{"compound": "orthorhombic ErSeBr", "space_group": "Pmmn, orthorhombic", "system": "at T = 300 K", "method": "ML-r²SCAN+rVV10", "isotopically pure lattice thermal conductivity [W/(m K)]": 3.6}
{"compound": "triclinic LiFe₂Br₈", "space_group": "P1̄, triclinic", "system": "at T = 300 K", "method": "ML-r²SCAN+U+rVV10", "isotopically pure lattice thermal conductivity [W/(m K)]": 0.52}